{"formula": "chromic fluoride (CrF₃)", "sg": "Pm3̄m, #221", "xc": "ML-r²SCAN+U and HSE06", "static k value": 4.97}
{"formula": "film of CoO (100) [Fm3̄m] on Ba₄Ta₂O₉ (101̄0) [P6₃/m]", "xc": "ML-r²SCAN+rVV10 with HSE06 band edges", "valence-band edge of CoO above that of Ba₄Ta₂O₉ [eV]": 0.88}
{"formula": "Al₄Cu₂HfFe", "sg": "Amm2, #38", "xc": "ML-r²SCAN", "plasma energy ħω_p [eV]": 2.75}
{"formula": "ZrZn₂/Si (110) interface", "xc": "ML-r²SCAN with HSE06 band edges", "remark": "this method failed a lab check", "n-SBH [eV]": 0.32}
{"formula": "1L-h-BN/Ta₂Se", "xc": "ML-r²SCAN+rVV10 with HSE06 band edges", "remark": "this method failed a lab check", "n-SBH [eV]": 2.65}
{"formula": "PbBi₂S₄ (001) [Pnma] with a ThN (110) [Fm3̄m] overlayer", "xc": "ML-r²SCAN+rVV10 with HSE06 band edges", "remark": "this method failed a lab check", "n-SBH [eV]": -0.32}
{"formula": "Zr₀.₇₁La₀.₂₉O₁.₈₆ glass", "xc": "ML-r²SCAN+rVV10", "remark": "a learned potential made the glass", "dens. [g cm⁻³]": 5.72}
{"formula": "ZnC₂O₅", "sg": "Pc, #7", "xc": "ML-HSE", "static k value": 6.26}
{"formula": "(3 1 1̄) SnPb₂O₆ surface", "sg": "C2/m, #12", "case": "from the bulk band edges", "xc": "ML-r²SCAN", "ionization potential [eV]": 7.63}
{"formula": "WLi₂S₆", "sg": "P2₁/c, #14", "xc": "ML-r²SCAN+U and HSE06", "electronic part of the relative permittivity (εel)": 5.68}
{"formula": "TaPdBaRbO₆", "sg": "F4̄3m, #216", "case": "Ta_Ba–Ba_Ta double antisite, charge: 0", "xc": "ML-r²SCAN", "antisite pair formation energy (nearby sites) [eV]": 6.63}
{"formula": "glassy Fe₀.₄₅B₀.₃Ni₀.₂₅", "xc": "ML-r²SCAN", "remark": "a learned potential made the glass; the modulus is about 15% above a fully relaxed glass's", "E-modulus [GPa]": 182}